Surrogate-model predictions

* alpha-quartz silicon dioxide, Zn_Si–F_O center: ML-predicted HSE06 (remark: shallow levels aren't counted) trap level E_t − E_v (3−/−) 7.64 eV
* alpha-aluminium oxide, Li_i–N_O center: estimated HSE06 (remark: shallow levels aren't counted) trap level E_t − E_v (2−/0) 8.06 eV
* CuAu-I ordered InGaAs2 [P-4m2], P on In's site next to interstitial Ga, an ordered alloy: ML-HSE06 (remark: shallow levels aren't counted) trap level E_t − E_v (+/3+) 0.13 eV
* HfSiO4 [I41/amd], F on O's site next to W on Si's site: ML-predicted HSE06 (remark: shallow levels aren't counted) trap level E_t − E_v (4−/3−) 7.15 eV
* zinc-blende gallium antimonide [#216], Ni_i–Mg_Ga center: estimated HSE06 (remark: shallow levels aren't counted) trap level E_t − E_v (−/0) 0.1 eV
* monoclinic hafnium dioxide [#14], Fe_i–C_i center: surrogate HSE06 (remark: shallow levels aren't counted) trap level E_t − E_v (4−/3−) 5.64 eV
* beta-gallia, O_i–P_O center: ML-predicted HSE06 (remark: shallow levels aren't counted) trap level E_t − E_v (+/3+) 2.22 eV
* wurtzite GaN [P63mc], Sb on Ga's site next to interstitial Ga: estimated HSE06 (remark: shallow levels aren't counted) trap level E_t − E_v (2+/3+) 2.52 eV
* 4H-SiC [P63mc], Ge on Si's site next to Hf on C's site: ML-HSE06 (remark: shallow levels aren't counted) trap level E_t − E_v (0/+) 1.43 eV
* m-zirconium oxide, W_Zr–La_Zr center: ML-HSE06 (remark: shallow levels aren't counted) trap level E_t − E_v (0/+) 3.17 eV
* 2H-molybdenum(IV) sulfide, W_Mo–S_Mo center: estimated HSE06 (remark: shallow levels aren't counted) trap level E_t − E_v (2−/−) 1.38 eV
* rutile titania, V_O–Cl_O center: ML-estimated HSE06 (remark: shallow levels aren't counted) trap level E_t − E_v (+/3+) 3.21 eV
* wurtzite AlN [P63mc], Mn on Al's site next to Se on N's site: estimated HSE06 (remark: shallow levels aren't counted) trap level E_t − E_v (0/+) 1.87 eV
* C [Fd-3m], interstitial H next to interstitial Li: surrogate HSE06 (remark: shallow levels aren't counted) trap level E_t − E_v (+/2+) 0.16 eV
* wurtzite zinc(II) oxide, N_i–Cu_i center: ML-estimated HSE06 (remark: shallow levels aren't counted) trap level E_t − E_v (2+/3+) 0.03 eV
* zinc-blende gallium(III) arsenide [#216], F_i–Li_Ga center: estimated HSE06 (remark: shallow levels aren't counted) trap level E_t − E_v (2−/−) 0.95 eV
* diamond cubic silicon [#227], Be_i–Te_Si center: ML-HSE06 (remark: shallow levels aren't counted) trap level E_t − E_v (+/2+) 0.81 eV